Read every value below as a machine-learned estimate of what the stated method would give, not as a calculation or measurement. Some random noise has been added.

The complex binding energy (sum of the two neutral formation energies minus that of the neutral pair) that ML-estimated HSE06 assigns to the W-on-Si substitution and Ge on a host lattice site on neighbouring sites in silicon is 0.1 eV.
According to ML-estimated HSE06, the pair binding energy (energy of the isolated neutral defects minus that of the neutral pair) for the 1NN complex of C on the Si sublattice with Ca occupying one Si site in SiGe, ordered as zinc blende (the real alloy is random) equals 0.04 eV.
Question: For a single Al atom replacing Si and a substitutional Cl atom in adjacent positions in the silicon lattice (remark: all defects neutral), what is the binding energy in ML-estimated HSE06? Answer: 2.1 eV.
Here the pair binding energy for interstitial Al paired with Co at a site normally held by Ge at nearest-neighbour distance in germanium (remark: all defects neutral) is given by ML-estimated HSE06 as 2.64 eV.
System: interstitial Al and the Ni interstitial in adjacent positions in the silicon lattice; functional: ML-estimated HSE06; pairing energy (isolated neutral defects minus neutral pair, positive if bound): 1.0 eV.
When Co at an interstitial site held at a vacant site bordered by one Sb in substitutional positions in Ge (remark: all defects neutral) is treated with ML-estimated HSE06, the interstitial trapping energy is about 3.7 eV.
With the ML-estimated HSE06 functional, the binding energy (drop in energy from two distant neutral defects to one neutral pair) for the Li-on-Ge substitution and the Pt-on-Si substitution in adjacent positions in the SiGe lattice works out to about 2.4 eV.
[ML-estimated HSE06] The defect binding energy (pair and separate parts all uncharged, positive means bound) for Si containing Cl substituting for Si and an extra Na atom between lattice sites as nearest neighbours is 1.68 eV.
With the ML-estimated HSE06 functional, the neutral-pair binding energy (positive when the pair is more stable than its separate neutral parts) for Se on the Ge sublattice adjacent to Co at an interstitial site in Ge works out to about 1.1 eV.
ML-estimated HSE06 total binding energy (neutral cluster relative to all its separate neutral parts, positive if bound) for the vacancy-dopant cluster Sb4V in Si: 6.1 eV.
Checked the ML-estimated HSE06 defect-defect binding energy for substitutional Pd on the Ge site immediately neighbouring the Ag_Ge substitutional defect in SiGe (remark: all defects neutral) and got about 0.4 eV.
Checked the ML-estimated HSE06 trap binding energy (last interstitial only, all species neutral, positive if trapped) for one Au atom in an interstitial position held at the Te2V cluster in silicon and got 3.8 eV.
Based on ML-estimated HSE06, the complex binding energy (sum of the two neutral formation energies minus that of the neutral pair) for the S interstitial and an extra Cr atom between lattice sites side by side in silicon is estimated at 0.5 eV.
[ML-estimated HSE06] The defect-pair binding energy for the 1NN complex of a single Se atom replacing Ge with Pd on the Ge sublattice in SiGe (remark: all defects neutral) is 1.6 eV.
Checked the ML-estimated HSE06 defect-defect binding energy for the Co interstitial next to one Na atom in place of a host Ge atom in SiGe (remark: all defects neutral) and got 2.60 eV.
Within the ML-estimated HSE06 approximation, the neutral complex binding energy for the 1NN complex of a single Zn atom replacing Si with a substitutional Hf atom in Si (Fd-3m) takes the value about 1.14 eV.
Result for SiGe, ordered as zinc blende (the real alloy is random) with a single F interstitial sitting right next to an interstitial Mn atom (remark: all defects neutral), ML-estimated HSE06 level, pairwise binding energy: about 0.4 eV.
